Machine-learning estimates, not calculations

| Compound | Method | Remark | Work of separation W_sep [J/m2] |
|---|---|---|---|
| LuPd(100)/Ti(10-11) stack | ML-predicted r2SCAN+rVV10 | - | 3.59 |
| CsAu(110)/t-ZrO2(001) stack | ML-predicted r2SCAN+rVV10 | - | 0.54 |
| Zr5Al3C(10-11)/Ni3P(100) stack | ML-predicted r2SCAN+rVV10 | - | 3.99 |
| HoTe(100)/SnO2(100) stack | ML-predicted r2SCAN+rVV10 | this method failed a lab check: work of separation | 1.85 |
| Bi(0001)/YPt2(111) stack | ML-predicted r2SCAN+rVV10 | - | 1.82 |
| Al3Sc(111) on WSi2(101) (molybdenum disilicide structure) | ML-predicted r2SCAN+rVV10 | this method has passed no lab check, and failed one on pairs that react | 2.73 |
| Co2FeAl(100)/TiSi2(010) [Cmcm] stack | ML-predicted r2SCAN+rVV10 | - | 4.55 |
| PbI2(0001) [4H polytype]/Ge(110) stack | ML-predicted r2SCAN+rVV10 | - | 0.27 |
| FeAl6(001)/Sb(0001) stack | ML-predicted r2SCAN+rVV10 | - | 0.98 |
| Sc(0001)/Al-terminated V2AlC(0001) | ML-predicted r2SCAN+rVV10 | this method has passed no lab check, and failed one on pairs that react | 3.2 |
| P63/mmc Al5C3N(0001) on F-43m GaSb(111)A | ML-predicted r2SCAN+rVV10 | - | 0.48 |
| Na(110)/V2AlC(10-10) stack | ML-predicted r2SCAN+rVV10 | - | 0.94 |
| Pd16S7(110)/Cu(111) stack | ML-predicted r2SCAN+rVV10 | - | 2.71 |
| TiAl3(101)/Na3OCl(110) stack | ML-predicted r2SCAN+rVV10 | this method failed a lab check: work of separation | 1.37 |
| Mo2N(001)/Cd(10-11) stack | ML-predicted r2SCAN+rVV10 | - | 2.19 |
| R-3m As(0001) on R-3m YOF(0001) | ML-predicted r2SCAN+rVV10 | this method failed a lab check: work of separation | 0.43 |
| Nb(110) on MoSi2(001) (molybdenum disilicide structure) | ML-predicted r2SCAN+rVV10 | this method has passed no lab check, and failed one on pairs that react | 4.37 |
| ZrTe3(10-1)/TaN(10-10) [P-6m2] stack | ML-predicted r2SCAN+rVV10 | - | 0.54 |
| ScNi2(110)/CaF2(110) stack | ML-predicted r2SCAN+rVV10 | this method failed a lab check: work of separation | 1.51 |
| TiAl(110)/ThSe2(100) stack | ML-predicted r2SCAN+rVV10 | this method failed a lab check: work of separation | 1.14 |
| LaMg2(111)/HfSi2(010) stack | ML-predicted r2SCAN+rVV10 | - | 2.65 |
| P-6m2 NbN(10-10) on P-3m1 SrZn2As2(0001) | ML-predicted r2SCAN+rVV10 | this method failed a lab check: work of separation | 0.78 |
| P6/mmm YSi2(10-10) on P-3m1 ZrTe2(0001) | ML-predicted r2SCAN+rVV10 | - | 0.37 |
| Hf5Si3(10-10)/CuCl(110) stack | ML-predicted r2SCAN+rVV10 | this method failed a lab check: work of separation | 2.55 |
| Zn(0001)/Ni2B(112) | ML-predicted r2SCAN+rVV10 | this method has passed no lab check, and failed one on pairs that react | 3.11 |
| hexagonal MoS2(0001)/ZrSe3(001) stack | ML-predicted r2SCAN+rVV10 | - | 0.32 |
| Pt2B(0001)/HfO2(001) [Pbca] stack | ML-predicted r2SCAN+rVV10 | this method failed a lab check: work of separation | 1.18 |
| Y(0001)/VN(001) | ML-predicted r2SCAN+rVV10 | this method has passed no lab check, and failed one on pairs that react | 2.4 |
| P63/mmc Co(0001) on Fm-3m LiI(100) | ML-predicted r2SCAN+rVV10 | this method failed a lab check: work of separation | 0.6 |
| Co2Si(001)/Zn2SnO4(010) [spinel (110)] stack | ML-predicted r2SCAN+rVV10 | this method failed a lab check: work of separation | 2.94 |
| CuAu(001)/Cu3Au(110) stack | ML-predicted r2SCAN+rVV10 | - | 3.41 |
| Fm-3m TiN(100) on I4/mmm Y2BiO2(001) | ML-predicted r2SCAN+rVV10 | - | 1.55 |